Estimates for ideal, clean interfaces

Within ML-estimated r2SCAN+rVV10, FePt(001) [P4/mmm]/PbS(100) [Fm-3m] (remark: this method failed a lab check: work of separation) is found to have a work of separation of 2.26 J/m².
Within ML-estimated r2SCAN+rVV10, Im-3m Li(110) on P42/nmc HfO2(100) (remark: this method failed a lab check: work of separation) is found to have a work of separation of 1.46 J/m².
Within ML-estimated r2SCAN+rVV10, SrSb$_{2}$O$_{6}$(10-11) [P-31m]/HfO$_{2}$(100) [P4$_{2}$/nmc] is found to have a work of separation of 1.88 J/m².
Within ML-estimated r2SCAN+rVV10, Mg(0001) [P6$_{3}$/mmc]/RbLuS$_{2}$(0001) [R-3m] (remark: this method failed a lab check: work of separation) is found to have a work of separation of 0.23 J/m².
Within ML-estimated r2SCAN+rVV10, PaAs$_{2}$(001) [P4/nmm]/Zr$_{3}$O(0001) [R-3c] is found to have a work of separation of 3.22 J/m².
Within ML-estimated r2SCAN+rVV10, HfH$_{2}$(101) [I4/mmm]/Bi$_{2}$TeO$_{6}$(010) [Cmce] (remark: this method failed a lab check: work of separation) is found to have a work of separation of 3.44 J/m².
Cu$_{2}$GeTe$_{3}$(101) [Imm2]/WSi$_{2}$(101) [I4/mmm] was studied in ML-estimated r2SCAN+rVV10, where its work of separation equals 1.55 J/m².
Within ML-estimated r2SCAN+rVV10, Ta$_{5}$Si$_{3}$(101) [I4/mcm]/Ta$_{5}$Ge$_{3}$(110) [I4/mcm] is found to have a work of separation of 4.89 J/m².
Within ML-estimated r2SCAN+rVV10, VN(100) [Fm-3m]/UO$_{3}$(100) [Pm-3m] (remark: this method failed a lab check: work of separation) is found to have a work of separation of 0.92 J/m².
Fm-3m HgF2(110) on Pnma MoO3(100) was studied in ML-estimated r2SCAN+rVV10, where its work of separation equals 0.2 J/m².
SrTa$_{2}$O$_{6}$(001) [Pnma]/ZrMo$_{2}$O$_{8}$(001) [C2/c] was studied in ML-estimated r2SCAN+rVV10, where its work of separation equals 1.05 J/m².
Within ML-estimated r2SCAN+rVV10, R-3m Y2C(0001) on I-42m Cu2HgGeS4(110) (remark: this method failed a lab check: work of separation) is found to have a work of separation of 3.25 J/m².
Au(111) [Fm-3m]/NiSb(10-11) [P6$_{3}$/mmc] was studied in ML-estimated r2SCAN+rVV10, where its work of separation equals 2.23 J/m².
Within ML-estimated r2SCAN+rVV10, Ti$_{3}$AlC$_{2}$(0001) [P6$_{3}$/mmc]/MoSi$_{2}$(101) [I4/mmm] is found to have a work of separation of 4.23 J/m².
IrSi(011) [Pnma]/LaSe(100) [Fm-3m] was studied in ML-estimated r2SCAN+rVV10, where its work of separation equals 2.05 J/m².
Fm-3m Ag(111) on R-3c Ti2O3(0001) was studied in ML-estimated r2SCAN+rVV10, where its work of separation equals 1.73 J/m².
Within ML-estimated r2SCAN+rVV10, InP(110) [F-43m]/ZnSe(110) [F-43m] is found to have a work of separation of 1.39 J/m².
Within ML-estimated r2SCAN+rVV10, LaAlO$_{3}$(11-20) [R-3c]/GaO$_{2}$H(100) [Pnma] is found to have a work of separation of 1.74 J/m².
Ti$_{3}$Al(0001) [P6$_{3}$/mmc]/Zr$_{2}$InN(0001) [P6$_{3}$/mmc] was studied in ML-estimated r2SCAN+rVV10, where its work of separation equals 4.02 J/m².
Zr$_{5}$Te$_{6}$(11-20) [P-3m1]/TaSe$_{3}$(001) [P2$_{1}$/m] was studied in ML-estimated r2SCAN+rVV10, where its work of separation equals 1.12 J/m².
I4/mmm WSi2(101) on C2/m Ga2O3(100) was studied in ML-estimated r2SCAN+rVV10 (remark: this method failed a lab check: work of separation), where its work of separation equals 0.83 J/m².
R-3m RbHoO2(0001) on Cmcm KCuO2(110) was studied in ML-estimated r2SCAN+rVV10, where its work of separation equals 0.64 J/m².
Pt(100) [Fm-3m]/Y$_{3}$Ge$_{5}$(011) [Fdd2] was studied in ML-estimated r2SCAN+rVV10, where its work of separation equals 4.25 J/m².
Ti$_{6}$O(10-10) [P-31c]/Nb$_{5}$N$_{6}$(0001) [P6$_{3}$/mcm] was studied in ML-estimated r2SCAN+rVV10, where its work of separation equals 5.24 J/m².
Within ML-estimated r2SCAN+rVV10, PtSn(10-10) [P6$_{3}$/mmc]/In(110) [I4/mmm] is found to have a work of separation of 1.6 J/m².
Within ML-estimated r2SCAN+rVV10, Sr$_{2}$SnS$_{4}$(100) [Ama2]/ScTaO$_{4}$(110) [P2/c] is found to have a work of separation of 0.84 J/m².
NbP(001) [I4$_{1}$md]/NbSi$_{2}$(0001) [P6$_{2}$22] was studied in ML-estimated r2SCAN+rVV10, where its work of separation equals 4.69 J/m².
Within ML-estimated r2SCAN+rVV10, Ta$_{5}$B$_{6}$(010) [Cmmm]/AgCu$_{2}$PS$_{4}$(110) [Pmn2$_{1}$] (remark: this method failed a lab check: work of separation) is found to have a work of separation of 1.49 J/m².
Os(0001) deposited on rock salt-structured VC(001) was studied in ML-estimated r2SCAN+rVV10 (remark: this method has passed no lab check, and failed one on pairs that react), where its work of separation equals 4.04 J/m².
Within ML-estimated r2SCAN+rVV10, Na(110) deposited on zircon-structured YVO$_{4}$(110) (remark: this method failed a lab check: a work of adhesion's change between two substrates) is found to have a work of separation of 0.7 J/m².
Within ML-estimated r2SCAN+rVV10, ZnS(0001)A [P6$_{3}$mc] [4H polytype]/Sr$_{3}$GaN$_{3}$(0001) [P6$_{3}$/m] is found to have a work of separation of 0.84 J/m².
GeSe(001) [Pnma]/BiAlO$_{3}$(11-20) [R3c] was studied in ML-estimated r2SCAN+rVV10, where its work of separation equals 0.73 J/m².